Approximate values from a learned model for known or invented materials (not calculations).

We ran ML-r2SCAN on a (001)-oriented surface of CdGdLiO3 (space group P-1, No. 2) and found that its E_vac − E_VBM is 5.25 eV.
When a (111)-oriented surface of Al3EuO8Pb2 (space group Pn-3m, No. 224) is calculated with ML-r2SCAN+rVV10, the E_vac − E_VBM is 5.33 eV.
When a (01-18)-oriented surface of INSr2 (space group R-3m, No. 166) is calculated with ML-r2SCAN+rVV10, the E_vac − E_VBM is 3.56 eV.
We ran ML-r2SCAN+U on a (010)-oriented surface of O3S (space group Pnma, No. 62) and found that its E_vac − E_VBM is 9.90 eV.
We ran ML-r2SCAN on a (20-1)-oriented surface of Nd2O7Ti2 (space group C2/c, No. 15) (remark: 4f levels left out) and found that its E_vac − E_VBM is 6.65 eV.
When the (10-1) surface of Ge2P2Po6 (space group P21/c) is calculated with ML-r2SCAN+D4, the E_vac − E_VBM is 4.57 eV.
When a (120)-oriented surface of AsGa2Sb (space group Pna2_1, No. 33) is calculated with ML-r2SCAN+rVV10, the E_vac − E_VBM is 4.87 eV.
We ran ML-r2SCAN on a (001)-oriented surface of Bi2CeO4Se (space group P4/mmm, No. 123) and found that its E_vac − E_VBM is 5.88 eV.
When a (010)-oriented surface of Li2O4Se (space group P2_1/c, No. 14) is calculated with ML-r2SCAN+rVV10, the E_vac − E_VBM is 7.69 eV.
We ran ML-r2SCAN on a (010)-oriented surface of CO5Sc2 (space group P-1, No. 2) and found that its E_vac − E_VBM is 7.11 eV.
We ran ML-r2SCAN on a (10-1)-oriented surface of LaO6Rh3 (space group C2/m, No. 12) and found that its E_vac − E_VBM is 4.27 eV.
We ran ML-r2SCAN on the (11-20) surface of ScGaO3 (space group R3m) and found that its E_vac − E_VBM is 6.45 eV.
We ran ML-r2SCAN on the (001) surface of KH2PO4 (space group P21/c) and found that its E_vac − E_VBM is 6.99 eV.
When the (110) surface of Cs7CuPb8 (space group Pa-3) is calculated with ML-r2SCAN+rVV10, the E_vac − E_VBM is 2.30 eV.
We ran ML-r2SCAN+rVV10 on a (20-1)-oriented surface of BaF7MoZn (space group P2_1/c, No. 14) and found that its E_vac − E_VBM is 5.41 eV.
When a (10-1)-oriented surface of GeO6W5 (space group C2/m, No. 12) is calculated with ML-r2SCAN+U, the E_vac − E_VBM is 4.75 eV.
We ran ML-r2SCAN on a (10-1)-oriented surface of Ca2MgN2 (space group C2/m, No. 12) and found that its E_vac − E_VBM is 2.84 eV.
When a (011)-oriented surface of Ge2N10Si3Zn5 (space group P1, No. 1) is calculated with ML-r2SCAN, the E_vac − E_VBM is 5.52 eV.
When a (001)-oriented surface of AsOYZn (space group P4/nmm, No. 129) is calculated with ML-r2SCAN, the E_vac − E_VBM is 4.78 eV.
We ran ML-r2SCAN on the (001) surface of Li2Ge4S9 (space group Imm2) and found that its E_vac − E_VBM is 5.85 eV.
We ran ML-r2SCAN on the (111) surface of HfSnGeSe4 (space group P21/c) and found that its E_vac − E_VBM is 5.13 eV.
We ran ML-r2SCAN on a (100)-oriented surface of Be8O17Sc2Se2 (space group F-43m, No. 216) and found that its E_vac − E_VBM is 7.17 eV.
We ran ML-r2SCAN+rVV10 on a (101)-oriented surface of Ca4ClPS2 (space group C2, No. 5) and found that its E_vac − E_VBM is 4.03 eV.
We ran ML-r2SCAN on a (110)-oriented surface of Ba6GeP10Sc4Sr (space group I-42d, No. 122) and found that its E_vac − E_VBM is 3.75 eV.